Properties predicted by machine learning for real and hypothetical materials (not calculations)

Formula	Symmetry	System	Functional	Formation energy of the unrelaxed defect [eV]
AgSi2P3	Imm2	neutral Ag vacancy, Ag-rich	ML-DFT (r2SCAN)	0.78
Y2Zn	I4/mmm	neutral Y vacancy, Y-rich	ML-DFT (r2SCAN)	2.30